Estimates, from a fitted model

For each compound: ML-estimated band gap [eV]; ML-estimated highest phonon frequency [cm-1]; ML-estimated Debye temperature θ_D [K]; ML-estimated thermal conductivity k [W/(cm K)]; ML-estimated formation enthalpy [eV/atom]
CdCu2SnSe0.06S3.94 | 1.37, 350, 270, 0.0302, -0.53
Ni2Se2.55S0.45O8 | 4.08, 970, 380, 0.0275, -1.13
MgCaSiSe4 [Fdd2] | 3.09, 440, 260, 0.0131, -1.33
Cs0.4Rb0.6TlCl4 | 3.35, 310, 120, 0.0057, -1.35
Be2GeO3.3S0.7 | 5.41, 950, 630, 0.108, -2.36
VBiS4 | 0.83, 450, 210, 0.0123, -0.60
Cu2ZnSn0.91Si0.09S4 | 1.59, 420, 310, 0.0345, -0.60
ordered LiSe0.5S1.5 [P21/c] | 2.22, 450, 300, 0.0159, -0.75
YCsS2 | 3.89, 280, 270, 0.0226, -2.17
P0.77Sn0.23Sb2Se4 [R-3m] | 0.99, 310, 190, 0.0062, -0.23
Bi0.48Sc1.52Te2Se | 0.46, 240, 210, 0.0104, -1.18
ZrO0.51Se1.49 [P-3m1] | 1.37, 450, 250, 0.0424, -2.03
InAs0.76Sb0.24 | 0.20, 220, 230, 0.080, -0.24
Na0.6Li2.4GaSe3 | 2.97, 390, 250, 0.0152, -1.20
SrZnGeS4 | 3.44, 440, 290, 0.0146, -1.22
In3AsC | 0.39, 550, 240, 0.0357, 0.17
In2Sb3Se7I | 1.40, 230, 170, 0.0062, -0.38
Mg3As2H2O9 | 5.69, 2200, 540, 0.0486, -2.13
IrK2I2Br4 | 1.70, 230, 120, 0.0055, -1.04
LuIn3Se6 | 1.35, 230, 190, 0.0083, -0.97
Co1.54Fe1.46O4 | 1.61, 640, 510, 0.086, -1.56
GdRbH4 | 3.95, 1300, 250, 0.0230, -0.51
InCl3 | 5.10, 310, 170, 0.0169, -1.40
Sn0.2Ca0.8S | 2.55, 270, 360, 0.0203, -2.00
YH12Br3O15 [P-1] | 5.11, 2400, 290, 0.0126, -0.76
K2SnSe3 | 2.23, 260, 160, 0.0084, -1.02
Fe6K3ClO10 [R3m] | 1.88, 750, 380, 0.0377, -1.79
Gd5Si2Br3O10 | 5.52, 910, 330, 0.0193, -3.41
Cd0.85Hg0.15Te | 0.95, 160, 150, 0.0127, -0.45
Nb3AgO7.84P0.16 | 2.83, 940, 410, 0.0186, -2.53
Cs3Sb2F9 | 5.22, 530, 160, 0.0069, -2.71
RbNa0.06Li0.94P2O6 | 7.44, 1200, 370, 0.0132, -2.58